Surrogate-model predictions

| compound | method | remark | result |
|---|---|---|---|
| Sc5Si3(0001) on a KNdTe2(0001) substrate | estimated r2SCAN+rVV10 | this method failed a lab check: work of separation | interface separation energy 0.7 J m⁻² |
| Ti5Si4(001) on a ThRh3(100) substrate | estimated r2SCAN+rVV10 | - | interface separation energy 5.8 J m⁻² |
| TaNi2(001) on a cubic CdS(110) substrate | estimated r2SCAN+rVV10 | this method failed a lab check: work of separation | interface separation energy 2.2 J m⁻² |
| Pt2Si(100) on an YB2(10-11) substrate | estimated r2SCAN+rVV10 | - | interface separation energy 3 J m⁻² |
| NaLuS2(10-14) on a PdS2(001) substrate | estimated r2SCAN+rVV10 | - | interface separation energy 0.6 J m⁻² |
| HfH2(101) on a RbAgO(110) substrate | estimated r2SCAN+rVV10 | this method failed a lab check: work of separation | interface separation energy 1.4 J m⁻² |
| Cu3AsS4(010) on an AgCu2PS4(010) substrate | estimated r2SCAN+rVV10 | - | interface separation energy 0.7 J m⁻² |
| PrH2(110) on a ZnAl2O4(100) substrate | estimated r2SCAN+rVV10 | this method failed a lab check: work of separation | interface separation energy 2.5 J m⁻² |
| SnSe2(0001) on a CaMoO4(101) substrate | estimated r2SCAN+rVV10 | - | interface separation energy 0.3 J m⁻² |
| Cmc21 Si2N2O(100) on Cmce BaSiN2(010) | estimated r2SCAN+rVV10 | - | interface separation energy 1.1 J m⁻² |
| I4/mcm CoSn2(101) on I4/mmm VNi3(101) | estimated r2SCAN+rVV10 | - | interface separation energy 3.7 J m⁻² |
| TiSi(001) on a TaNi2(112) substrate | estimated r2SCAN+rVV10 | - | interface separation energy 4.2 J m⁻² |
| Cmcm Nb2B3(010) on Pm-3m YAg(110) | estimated r2SCAN+rVV10 | - | interface separation energy 2.9 J m⁻² |
| P-3m1 SnS2(0001) on F-43m BeSe(110) | estimated r2SCAN+rVV10 | - | interface separation energy 0.2 J m⁻² |
| SrTl(110) on a Rb2Se(110) substrate | estimated r2SCAN+rVV10 | this method failed a lab check: work of separation | interface separation energy 0.8 J m⁻² |
| Pb(111) on HfSi2(101) (C49 structure) | estimated r2SCAN+rVV10 | this method has passed no lab check, and failed one on pairs that react | work of interfacial separation per unit area 1.3 J m⁻² |